Surrogate-model predictions:

Task: estimate the ML-r²SCANh, of the electrons alone, at long wavelengths result for TiSm12O20 in I23.
Answer: Δn 0.000

Task: estimate the ML-HSE06 result for CsVGe2S7 in C2.
Answer: Δn 0.514

Task: estimate the ML-r2SCAN result for MgP2 in P43212.
Answer: Δn 0.180

Task: estimate the ML-HSE06 result for Ni2Sr3O5 in Immm.
Answer: Δn 0.245

Q: What does ML-r²SCAN, of the electrons alone, at long wavelengths give for ScErO3 in P-1?
A: The Δn is 0.068.

Q: What does ML-r²SCANh, of the electrons alone, at long wavelengths give for AcAsS3 in Pna21?
A: The Δn is 0.047.

Q: What does ML-r²SCAN and r²SCAN+rVV10 give for AlAsSe in R-3m?
A: The Δn is 0.420.

Task: estimate the ML-HSE06 result for Ag2Lu5LaGe2S14 in I-4.
Answer: Δn 0.014

Task: estimate the ML-HSE06 result for K2NaSc2In3F12 in Fm-3m.
Answer: Δn 0.000

Q: What does ML-r2SCAN give for YCa3O3N in I-42m?
A: The Δn is 0.042.

Q: What does ML-HSE06 give for MgMnPbS4 in P21?
A: The Δn is 0.258.

Q: What does ML-HSE06 give for SrOHCl in C2/m?
A: The Δn is 0.021.